Surrogate-model predictions

## tetragonal NbAs (103) deposited on orthorhombic Pd3S (111)
surrogate r²SCAN+rVV10 results
work per unit area to separate the interface into two free surfaces: 2.5 J/m^2

## orthorhombic VB (010) deposited on orthorhombic AgCu2PS4 (010)
surrogate r²SCAN+rVV10 results
remark: this method failed a lab check: work of separation
work per unit area to separate the interface into two free surfaces: 2.85 J/m^2

## orthorhombic Ag3Sn (001) deposited on tetragonal Mo2B (101)
surrogate r²SCAN+rVV10 results
work per unit area to separate the interface into two free surfaces: 2.79 J/m^2

## tetragonal Cu2CdSnS4 (001) deposited on hexagonal CuAlO2 (10-10)
surrogate r²SCAN+rVV10 results
work per unit area to separate the interface into two free surfaces: 0.39 J/m^2

## Cmcm Hf3AlN(021) on R-3m CaCN2(01-12)
surrogate r²SCAN+rVV10 results
remark: this method failed a lab check: work of separation
work per unit area to separate the interface into two free surfaces: 1.05 J/m^2

## monoclinic NbAs2 (001) deposited on cubic BaSnO3 (110)
surrogate r²SCAN+rVV10 results
remark: this method failed a lab check: work of separation
work per unit area to separate the interface into two free surfaces: 2.78 J/m^2

## rock-salt HgPo (100) deposited on rutile RuO2 (101)
surrogate r²SCAN+rVV10 results
work per unit area to separate the interface into two free surfaces: 0.86 J/m^2

## Pm-3m HoHg(110) on Pm-3m AuZn(100)
surrogate r²SCAN+rVV10 results
work per unit area to separate the interface into two free surfaces: 2.49 J/m^2